All results below come from a machine-learned surrogate that estimates what the named method would give; none is a calculation or measurement. Some random noise has been added.

The segregation energy obtained with ML-predicted r2SCAN for the carbon-on-Si substitution sitting between the Nb6C5 film and the Si(111) surface (remark: an idealized interface) is -1.45 eV.
When a pair made of the Sc interstitial and Ti replacing Ce (Sc_{i}–Ti_{Ce}) in ceria (cerium dioxide) is treated with ML-predicted HSE06, the E_bind for neutral defects (isolated defects minus complex) is 2.4 eV.
For the gold interstitial at an interface site in the RhGe/SiGe(110) stack (remark: an idealized interface), ML-predicted r2SCAN gives the bulk-to-interface transfer energy (dopant energy at the best interface site minus that in the semiconductor) as -2.8 eV.
What does ML-predicted HSE06 give for the defect binding energy (pair and separate parts all uncharged, positive means bound) of carbon on the Mo sublattice directly beside the platinum adatom in monolayer MoS2? 4.64 eV.
The value we adopt for the ML-predicted r2SCAN interface segregation energy of the C_Si substitutional defect in the interfacial region of Nb3Ge/SiGe(110) (remark: an idealized interface) is -1.9 eV.
Checked the ML-predicted HSE06 Eb (> 0 is attractive) for neutral defects for the (Cr_i + Te_As) complex in cubic BAs and got -0.01 eV.
Modelling the Br<sub>N</sub>-Pd<sub>Si</sub> associate in β-silicon nitride with ML-predicted HSE06, one finds that the complex binding energy for neutral pair from neutral constituents (> 0 is attractive) is 7.8 eV.
Estimated binding energy Eb (positive if bound) for neutral pair from neutral constituents for Mn on Si's site next to interstitial Li in zinc-blende SiGe (F-43m, an ordered alloy) (ML-predicted HSE06): about 1.8 eV.
The segregation energy per dopant atom for a single zirconium interstitial where TiSi2 (C54) meets Ge(111) (remark: an idealized interface), according to ML-predicted r2SCAN, is -3.28 eV.
ML-predicted HSE06 predicts the binding energy (positive if they attract) (between neutral defects) for the Al_Ge-Li_i associate in germanium to be 0.9 eV.
The ML-predicted r²SCAN+rVV10 impurity-modified work of separation for WSi2(001) coated with Ag(001), with an amount of nitrogen equivalent to 0.18 ML at the boundary (remark: this method has passed no lab check, and failed one on pairs that react) is 2.1 J/m².
For the binding energy of the added interstitial of chromium at an interstitial site bound to a single InV defect in diamond cubic Si (Fd$\bar{3}$m) (remark: all defects neutral), ML-predicted HSE06 yields 2.3 eV.
In ML-predicted HSE06, the binding energy (positive if they attract) (between neutral defects) associated with the Te-Si pair (Te_P–Si_Ga) in 3C-gallium monophosphide is 0.3 eV.
In ML-predicted r2SCAN, the dopant segregation energy (best interface site relative to the semiconductor interior, negative if the interface is preferred) associated with one indium atom in place of a host Si atom at the junction of BaGe and Si(111) (remark: an idealized interface) is about -0.9 eV.
The trapping energy (energy released when the neutral cluster binds one more neutral interstitial) obtained with ML-predicted HSE06 for the defect in α-germanium made by adding the S_i defect to a dopant-vacancy complex of composition Si4V is 3.7 eV.
According to ML-predicted HSE06, the binding energy (positive if they attract) (between neutral defects) for a Si–Si defect pair (SiO–SiO) in bixbyite indium oxide (Ia-3) equals 0.76 eV.
